Machine-learning estimates, not calculations

Crystal, Theory, Remark, Work of separation [J/m²]
β-ZrMo2O8 (11-1) with a MoSi2-type OsAl2 (101) overlayer, ML-estimated r2SCAN+rVV10, -, 1.9
CsCl-type NdHg (100) with a cubic ScB12 (100) overlayer, ML-estimated r2SCAN+rVV10, -, 3.7
trigonal BaMg2P2 (0001) with a cubic Ar (111) overlayer, ML-estimated r2SCAN+rVV10, -, 0.12
cubic Cu3VS4 (110) with a B27-TiB (001) overlayer, ML-estimated r2SCAN+rVV10, this method failed a lab check: work of separation, 2.4
tetragonal InGaP2 (001) [zincblende (100)] with a cubic YP (100) overlayer, ML-estimated r2SCAN+rVV10, this method failed a lab check: work of separation, 1.25
tetragonal Zn3P2 (001) with a cubic Ir (110) overlayer, ML-estimated r2SCAN+rVV10, this method failed a lab check: work of separation, 3.45
monoclinic TiS3 (001) with a ZrSi2-type HfGe2 (010) overlayer, ML-estimated r2SCAN+rVV10, this method failed a lab check: work of separation, 1.65
cubic GaSb (111)B with a rhombohedral Sb (0001) overlayer, ML-estimated r2SCAN+rVV10, this method failed a lab check: work of separation, 0.44
cubic VH2 (111) with an A15 Nb3Au (110) overlayer, ML-estimated r2SCAN+rVV10, -, 3.69
orthorhombic LaRh (010) with an orthorhombic FeAl3Si2 (001) overlayer, ML-estimated r2SCAN+rVV10, -, 2.37
P63/mmc Ti3Al(0001) on R-3m MgAl2Se4(0001), ML-estimated r2SCAN+rVV10, this method failed a lab check: work of separation, 0.75
cubic PtSn2 (110) with a CsCl-type YbIn (110) overlayer, ML-estimated r2SCAN+rVV10, -, 1.89
I4/mcm Hf2Si(211) on C2/m Ni3Sn4(100), ML-estimated r2SCAN+rVV10, -, 3.36
tetragonal MoO2 (100) with a hexagonal TiB2 (0001) overlayer, ML-estimated r2SCAN+rVV10, -, 4.44
orthorhombic FeAl3Si2 (001) with a tetragonal PdHg (111) overlayer, ML-estimated r2SCAN+rVV10, -, 3.47
tetragonal YSi2 (103) with a C15 NdPt2 (100) overlayer, ML-estimated r2SCAN+rVV10, -, 2.96
Fd-3m LiGa(111) on Cmcm BaPd(111), ML-estimated r2SCAN+rVV10, -, 1.11
orthorhombic V3B4 (110) with a hexagonal VB2 (10-12) overlayer, ML-estimated r2SCAN+rVV10, -, 4.5
zinc-blende BeTe (111)A with a hexagonal YGa2 (0001) overlayer, ML-estimated r2SCAN+rVV10, this method failed a lab check: work of separation, 2.33
TiSi2-type RuAl2 (001) with an AlB2-type YbSi2 (11-20) overlayer, ML-estimated r2SCAN+rVV10, this method failed a lab check: work of separation, 2.44
orthorhombic Pt2Ge3 (100) with a hexagonal Re (10-10) overlayer, ML-estimated r2SCAN+rVV10, -, 3.48
Pm-3m YAg(110) on I4/mcm Ni2B(110), ML-estimated r2SCAN+rVV10, -, 3.81
tetragonal AlInP2 (100) [zincblende (110)] with an orthorhombic Pd3Te2 (010) overlayer, ML-estimated r2SCAN+rVV10, this method failed a lab check: work of separation, 1.39
D0a TaNi3 (001) with a C15 MgCu2 (110) overlayer, ML-estimated r2SCAN+rVV10, -, 3.4
tetragonal AlInP2 (001) [zincblende (100)] with a mullite-type Bi2Al4O9 (001) overlayer, ML-estimated r2SCAN+rVV10, -, 0.95
TaN (10-11) [P-62m] with a fluorite-type PrH2 (110) overlayer, ML-estimated r2SCAN+rVV10, -, 2.11
cubic LuPd (100) with a η′-Cu6Sn5 (100) overlayer, ML-estimated r2SCAN+rVV10, -, 2.71
Fm-3m Cu(110) on C2/c SrSiO3(10-1), ML-estimated r2SCAN+rVV10, this method failed a lab check: work of separation, 0.73
sillenite Bi12SiO20 (100) with a sillenite Bi12GeO20 (100) overlayer, ML-estimated r2SCAN+rVV10, -, 1.13
W-terminated W2B (001) with an Y (0001) overlayer, ML-estimated r2SCAN+rVV10, "this method has passed no lab check, and failed one on pairs that react", 3.62
orthorhombic Li2PdO2 (011) with a fcc Pt (100) overlayer, ML-estimated r2SCAN+rVV10, this method failed a lab check: work of separation, 1.24
trigonal SrMg2Bi2 (0001) with a hexagonal LaZn5 (0001) overlayer, ML-estimated r2SCAN+rVV10, this method failed a lab check: work of separation, 1.44